Estimates, from a fitted model

compound | ML-estimated formation enthalpy [eV/atom]
orthorhombic I4Ir (Pnma, #62): -0.15
Si2Rh3: -0.80
NaKO: -1.36
PdFe2O3: -1.26
cubic SbTe2 (Fm-3m, #225): -0.07
CoBr: -0.48
Al3BaAs8: -0.53
Er5As3: -1.33
Mn4La3Ba2Sb7: -0.92
TlLuF4: -3.43
InMgTm3S7: -1.89
TaBr4: -1.04
Sc3SiSe2: -1.56
ytterbium(II) fluoride: -4.04
Co7.58Mo5.42: -0.04
elpasolite YbNaCs2Br6: -2.12
Nb3Ir0.03Pd0.97: -0.19
INSi: -0.83
orthorhombic Pt4Ce5 (Pnma, #62): -1.06
LaNaRb2Br6: -2.12
CsSbO2F2: -2.25
B3Fe7: -0.21
Na7AsSe6: -1.01
YbNa3Cl6: -2.31
Bi3Na3Cs2F14: -2.65
CdH2C: 0.10
SiWO4: -2.48
PbNiRb4O4: -1.34
Sn3Zr: -0.45
MnRu2Se4: -0.53
Re0.17Ru0.83: -0.04
rhombohedral CsYO2 (R-3m, #166): -2.98